Crystal & Space group & Method & Result \\
\hline
BeC6H2O4N2·2H2O & P-1 & ML-r2SCAN and r2SCAN+rVV10 & high-frequency dielectric constant ε∞ 2.89 \\
BaTiTa2O8 & C2/c & ML-HSE06 & high-frequency dielectric constant ε∞ 4.12 \\
SrGeRuO6 & P-31c & ML-r2SCAN and HSE06 & high-frequency dielectric constant ε∞ 4.98 \\
Ca2Tl2Si3Pd2O13 & P-1 & ML-HSE06, on the structure from r2SCANh & optical dielectric constant ε∞ calculated with HSE06 3.58 \\
TaFeRuIn & F-43m & ML-HSE06 & high-frequency dielectric constant ε∞ 24.1 \\
Be5Zn6Cu2P8 & Cmc21 & ML-r²SCAN & ion-clamped dielectric constant (r²SCAN) 12.3 \\
Hf4Sc3AlSe4O10 & P312 & ML-HSE06 & high-frequency dielectric constant ε∞ 5.48 \\
BeV2O2F8 & P-1 & ML-HSE06 & high-frequency dielectric constant ε∞ 2.28 \\
Rb2Ac2SiGeO8 & C2/c & ML-r²SCAN & high-frequency dielectric constant ε∞ 3.22 \\
Cs2TiMo3O12 & P321 & ML-r²SCAN & ion-clamped dielectric constant (r²SCAN) 3.06 \\
SrICl & Pnma & ML-r2SCAN and r2SCAN+rVV10 & high-frequency dielectric constant ε∞ 3.55 \\
KGeF5 & Pbcm & ML-r²SCAN & high-frequency dielectric constant ε∞ 1.97 \\
Ag3Sr2Cl7 & Cmc21 & ML-r²SCAN & ion-clamped dielectric constant (r²SCAN) 3.31 \\
Al2Co(SO4)2(TeO3)2 & P-1 & ML-r2SCAN+U and HSE06 & high-frequency dielectric constant ε∞ 2.99 \\
MnCrSb3O10 & P-1 & ML-r²SCAN & high-frequency dielectric constant ε∞ 4.94 \\
Cd4SeTe3 & P3121 & ML-r²SCAN & ion-clamped dielectric constant (r²SCAN) 8.2 \\
Ta4OF11 & C2 & ML-HSE06 & high-frequency dielectric constant ε∞ 3.72 \\
Ag3VTe4 & P-43m & ML-r²SCAN & ion-clamped dielectric constant (r²SCAN) 8.1 \\
La4TaSb2RuO15 & P-1 & ML-HSE06 & high-frequency dielectric constant ε∞ 4.41 \\
PdZr7O16 & P1 & ML-r²SCAN & high-frequency dielectric constant ε∞ 5.72 \\
Sr3Sc2O6 & Cmce & ML-r²SCAN & high-frequency dielectric constant ε∞ 3.77 \\
YIn2SbN4 & C2 & ML-r²SCAN & high-frequency dielectric constant ε∞ 8.9 \\
BaLa4Si3O13 & P63 & ML-HSE06 & high-frequency dielectric constant ε∞ 3.41 \\
CeTa2O7 & C2/m & ML-r²SCAN & high-frequency dielectric constant ε∞ 5.86 \\